Source of all values: a machine-learned model estimating the named method's output, not calculations or measurements. Some random noise has been added.

For the vacancy-centred NS3V cluster in Ge (Fd-3m) (remark: all defects neutral), we find the ML-predicted HSE06 total binding energy to be 8.1 eV.
The ML-predicted HSE06 binding energy of the added interstitial for the Mn_i defect held at the vacancy-centred Zn3V cluster in germanium (remark: all defects neutral) is 1.7 eV.
For Mg occupying one Ge site next to the Ni_Si substitutional defect in SiGe, the binding energy (separated minus paired, all defects neutral) expected from ML-predicted HSE06 is 1.4 eV.
The predicted neutral-pair binding energy (positive when the pair is more stable than its separate neutral parts) for a complex of substitutional Fe on the Ge site and Br occupying one Si site at nearest-neighbour separation in SiGe, ordered as zinc blende (the real alloy is random), using ML-predicted HSE06, is about 2.14 eV.
